Machine-learning estimates (not calculations):

AgCoTe2 (P-3m1)
functional: ML-r2SCAN+rVV10
estimated band gap Eg: 0.00 eV

ZnCdSe2 (P-4m2), temperature: 300
functional: ML-r2SCAN+rVV10
isotopically pure average lattice thermal conductivity at 300 K (r2SCAN, BTE): 7.1 W m-1 K-1

Sn(100)–BeAl2O4(101) interface
functional: ML-r2SCAN+rVV10 with HSE06 band edges
electron injection barrier: 4.57 eV

Tl4LaBa5AsSe11 (No. 4)
functional: ML-hybrid DFT (HSE06)
estimated band gap Eg: 1.50 eV

calcium iridate (CaIrO3) (No. 62), (010) slab, from the bulk band edges
functional: ML-DFT (r2SCAN)
ionization energy: 4.65 eV

ZrMg3O6 (No. 148)
functional: ML-r2SCAN+rVV10
bulk elastic modulus: 137 GPa

Nb4TiS8 (No. 194)
functional: ML-DFT (r2SCAN)
bare plasma frequency ωpl: 1.08 eV

Zn2Cs2GeSeS4 (No. 1)
functional: ML-r2SCAN+rVV10
bulk elastic modulus: 22.8 GPa

MoHfScO6 (No. 14)
functional: ML-r2SCAN+U and HSE06
high-frequency dielectric constant: 5.15

Y12Cd3Se2S7 (P63/m)
functional: ML-DFT (r2SCAN)
formation energy per atom: -1.71 eV/atom

Ni2TlSe2 (No. 139)
functional: ML-DFT (PBEsol)
shear modulus μ: 21.3 GPa

Zn0.9375Hg0.0625Se–GaAs0.0625P0.75Sb0.1875 heterointerface, (001) orientation, at the in-plane lattice constant of GaAs
functional: ML-HSE06 + SOC
remark: this method failed a lab check
barrier height for electrons going from Hg0.0625Zn0.9375Se to GaAs0.0625P0.75Sb0.1875: 0.27 eV